A fitted model's guesses for materials that may not exist.

ML-HSE06 on a learned potential's paths gives oxygen vacancy diffusion in ZnGaON (Pca2_1) (ion charge: -2, path: the easiest) an activation energy for migration of 1.95 eV.
ML-r2SCAN+U on a learned potential's paths gives manganese vacancy diffusion in manganese tantalate (Pbcn) (ion charge: 2, path: the easiest) an activation energy for migration of 1.50 eV.
ML-r2SCAN on a learned potential's paths predicts that Ni migration by the vacancy mechanism in Ni20Pt3B6 (Fm-3m) (path: the easiest) has an activation energy for migration of 1.16 eV.
ML-HSE06 on a learned potential's paths gives beryllium vacancy diffusion in MgBe4Se5 (R3m) (ion charge: 2, path: the easiest) an activation energy for migration of 1.23 eV.